Machine-learning estimates for known or invented materials (not simulated directly):

[ML-DFT (r2SCAN)] Au2IrMg5 in Pbam: ρ(300 K) = 14.5 uOhm cm
[ML-DFT (r2SCAN)] Ni5ThSi in P4/mmm: plasma frequency ω_p = 3.33 eV
[ML-r²SCAN+rVV10] CuPd(110) on top of scheelite-structured SrMoO4(112) (remark: this method failed a lab check): work of separation W_sep = 0.78 J m⁻²
[ML-hybrid DFT (HSE06)] YBO2Se in Cmc21, Ir on B's site (remark: further charges may be stable): ε(0/-) − E_v = 1.73 eV